Within ML-DFT (r2SCAN), Ca₂Cu₉Pd₃₆Ru₂₈ (space group #220) is found to have a free-carrier plasma frequency of 2.6 eV.
Within ML-r²SCAN+rVV10, Y₄CN₂ (space group #91) is found to have a free-carrier plasma frequency of 2.1 eV.
Nb₃V₄Sn₈Mo₉ (space group #189) was studied in ML-DFT (r2SCAN), where its free-carrier plasma frequency equals 2.1 eV.
Within ML-DFT (r2SCAN), BaSr2Ca3Ga3Pd3 (space group Amm2) is found to have a free-carrier plasma frequency of 2.8 eV.
Within ML-DFT (r2SCAN), La₅Pt₂As (space group #140) is found to have a free-carrier plasma frequency of 2.1 eV.
Sr₅Al₅Ge (space group #8) was studied in ML-r²SCAN+rVV10, where its free-carrier plasma frequency equals 2.1 eV.
SrAg₂GeSi (space group #107) was studied in ML-DFT (r2SCAN), where its free-carrier plasma frequency equals 5.4 eV.
Within ML-DFT (r2SCAN), LaPdZn2Al (space group Imm2) is found to have a free-carrier plasma frequency of 5.1 eV.
TaCrGe (space group #62) was studied in ML-DFT (r2SCAN), where its free-carrier plasma frequency equals 1.9 eV.
PtNiGe₂ (space group #63) was studied in ML-DFT (r2SCAN), where its free-carrier plasma frequency equals 4.7 eV.
Y₂MoN₃ (space group #11) was studied in ML-DFT (r2SCAN), where its free-carrier plasma frequency equals 1.9 eV.
Ni₃TeS (space group #44) was studied in ML-r²SCAN+rVV10, where its free-carrier plasma frequency equals 3.5 eV.